Surrogate-model predictions for known or invented materials (not simulated directly):

Calculations on ordered EuCl1.5Br0.5 (P3m1) with ML-r2SCAN+rVV10 yield an electron effective mass m* of 0.65 m₀.

Calculations on a (110)-oriented surface of Be4NiIr3 (Im-3m) with ML-r2SCAN meta-GGA yield a surface energy per unit area of 2.64 J m⁻².

Calculations on ZnRbF3 (P4/mbm) with ML-HSE06 hybrid DFT yield an electronic part of the relative permittivity (εel) of 2.29.

With ML-r2SCAN with HSE06 band edges, we obtain for the point defect Al_Br in NaBrO3 (P213) (at the chemical potential limit most favorable to the defect) (remark: further charges may be stable) a midgap formation energy of 2.54 eV.

Calculations on Zn5Al2Ba6O6 (C2/m) with ML-r2SCAN meta-GGA yield an incompressibility of 48.8 GPa.

Calculations on a (301)-oriented surface of Cr8Ge (I4/mmm) with ML-RPBE yield a ΔE_C (RPBE) of 1.14 eV.

Calculations on AgPt7Sr2As3 (Pm) with ML-r2SCAN meta-GGA yield a plasma energy of 2.87 eV.

With ML-HSE06 hybrid DFT, we obtain for Pt7Co5 (C2) an estimated bandgap energy of 0.00 eV.

Calculations on the Cu(001)/orthorhombic perovskite-type CaTiO3(100) interface with ML-r2SCAN+rVV10 (remark: this method failed a lab check) yield a work of interfacial separation per unit area of 1.05 J m⁻².

Calculations on Ta2Ti2N3 (C2/m) with ML-r2SCAN meta-GGA yield an incompressibility of 270 GPa.

With ML-HSE06 + spin-orbit coupling, we obtain for In0.3125Al0.6875As0.875Sb0.125/Zn0.0625Cd0.25Mg0.6875Se on Zn0.625Cd0.375Se(001) (remark: this method failed a lab check) a CBM of Zn0.0625Cd0.25Mg0.6875Se relative to In0.3125Al0.6875As0.875Sb0.125 of -0.27 eV.

Calculations on the neutral point defect V_N in SiPN3 (Cc) (under nitrogen-rich conditions) with ML-r2SCAN meta-GGA yield a ΔEf of 3.64 eV.